Predictions of a model fitted to DFT (not first-principles results)

monoclinic ordered MgBeS<sub>0.5</sub>Se<sub>1.5</sub> (C2, #5) by ML-HSE06 hybrid DFT -> electronic contribution to the dielectric constant 4.78
monoclinic Na<sub>3</sub>WF<sub>7</sub> (Cm, #8) by ML-HSE06 hybrid DFT -> electronic contribution to the dielectric constant 1.99
orthorhombic Sr<sub>2</sub>LaAlS<sub>5</sub> (Cmc2<sub>1</sub>, #36) by ML-r2SCAN meta-GGA -> electronic contribution to the dielectric constant 4.95
tetragonal Dy<sub>6</sub>WO<sub>12</sub> (I-4, #82) by ML-HSE06 hybrid DFT -> electronic contribution to the dielectric constant 3.96
rhombohedral ordered K<sub>0.6</sub>Na<sub>0.4</sub>CaP<sub>3</sub>O<sub>9</sub> (R3, #146) by ML-HSE06 hybrid DFT -> electronic contribution to the dielectric constant 2.26
trigonal YCdPSe (P3m1, #156) by ML-r2SCAN meta-GGA -> optical dielectric constant calculated with r2SCAN 8.5
cubic LiBa<sub>4</sub>Ta<sub>3</sub>O<sub>12</sub> (Im-3m, #229) by ML-PBE0 -> electronic contribution to the dielectric constant 4.05
BaLaCuS3 (Pnma) by ML-HSE06 hybrid DFT -> electronic contribution to the dielectric constant 5.80
orthorhombic SmAlO<sub>3</sub> by ML-PBE0 -> electronic contribution to the dielectric constant 3.89
orthorhombic Mg<sub>2</sub>RuO<sub>4</sub> (Imma, #74) by ML-HSE06 hybrid DFT -> electronic contribution to the dielectric constant 4.24
Sr4Fe2B3AsO12 (P-1) by ML-r2SCAN and HSE06 -> electronic contribution to the dielectric constant 3.36
Al8In4Sb3P9 (I-42m) by ML-r2SCAN meta-GGA -> optical dielectric constant calculated with r2SCAN 9.2
trigonal SrRu<sub>2</sub>O<sub>6</sub> (P-31m, #162) by ML-r2SCAN+U -> electronic contribution to the dielectric constant 6.88
LuScPClO6 (R3) by ML-PBEsol+U -> electronic contribution to the dielectric constant 3.35
MnNb2O6 (Pbcn) by ML-HSE06 hybrid DFT -> electronic contribution to the dielectric constant 4.78
monoclinic Mn<sub>2</sub>GeS<sub>3</sub> (Cc, #9) by ML-r2SCAN meta-GGA -> optical dielectric constant calculated with r2SCAN 7.86